Estimated by a model fitted to DFT

We ran ML-r2SCAN+rVV10 on tetragonal Sn(100) on top of monoclinic NbSb2(20-1) and found that its interfacial work of separation is 1.25 J/m^2.